ML estimates

amorphous Ge30P29Te19S22 by ML-r²SCAN+rVV10 (remark: a learned potential made the glass) -> mean coordination number 2.9
amorphous As31In18Sb31Te20 by ML-r²SCAN+rVV10 (remark: a learned potential made the glass) -> mean coordination number 3.3
amorphous C79Nb21 (density 2.861 g/cm³) by ML-r²SCAN+rVV10 (remark: a learned potential made the glass; the potential biases the coordination) -> mean coordination number 4.0
amorphous As9Ge28Te63 by ML-r²SCAN+rVV10 (remark: a learned potential made the glass) -> mean coordination number 2.7
amorphous Ge13Se46Ti41 by ML-r²SCAN+rVV10 (remark: a learned potential made the glass) -> mean coordination number 6.2
amorphous Co36P15Si9W40 by ML-r²SCAN (remark: a learned potential made the glass) -> mean coordination number 11.8
amorphous Fe59B15Au26 by ML-r²SCAN (remark: a learned potential made the glass) -> mean coordination number 11.6
amorphous Co35W55C10 at 3.109 g/cm³ by ML-r²SCAN+rVV10 (remark: a learned potential made the glass; the potential biases the coordination) -> mean coordination number 8.8
amorphous Ag6Se82Te12 by ML-r²SCAN+rVV10 (remark: a learned potential made the glass) -> mean coordination number 2.3
amorphous P11Pb50Se28S11 by ML-r²SCAN+rVV10 (remark: a learned potential made the glass) -> mean coordination number 4.1
amorphous As26Sb29Si9Te36 by ML-r²SCAN+rVV10 (remark: a learned potential made the glass) -> mean coordination number 2.8
amorphous Al52N24P24 (density 1.791 g/cm³) by ML-r²SCAN+rVV10 (remark: a learned potential made the glass; the potential biases the coordination) -> mean coordination number 3.9
amorphous Co61Fe19P20 by ML-r²SCAN (remark: a learned potential made the glass) -> mean coordination number 12.2
amorphous B5Co14Fe81 by ML-r²SCAN (remark: a learned potential made the glass) -> mean coordination number 12.6
amorphous Co36Ge35B21Ta8 by ML-r²SCAN (remark: a learned potential made the glass) -> mean coordination number 9.9
amorphous Co62Fe17Pb21 by ML-r²SCAN (remark: a learned potential made the glass) -> mean coordination number 11.4
amorphous As30S37Ta9Te24 by ML-r²SCAN+rVV10 (remark: a learned potential made the glass) -> mean coordination number 2.8
amorphous Ni48W19Fe25Co8 by ML-r²SCAN (remark: a learned potential made the glass) -> mean coordination number 12.4
amorphous In29Te38Se33 by ML-r²SCAN+rVV10 (remark: a learned potential made the glass) -> mean coordination number 3.2
amorphous B21Co28W51 by ML-r²SCAN (remark: a learned potential made the glass) -> mean coordination number 12.0
amorphous Te33Si23Ge14Se30 by ML-r²SCAN+rVV10 (remark: a learned potential made the glass) -> mean coordination number 2.7
amorphous Mg27P20Sb2Se51 by ML-r²SCAN+rVV10 (remark: a learned potential made the glass) -> mean coordination number 3.7
amorphous Ga7S26Y67 by ML-r²SCAN+rVV10 (remark: a learned potential made the glass) -> mean coordination number 10.1
amorphous Co75P13Si12 by ML-r²SCAN (remark: a learned potential made the glass) -> mean coordination number 12.1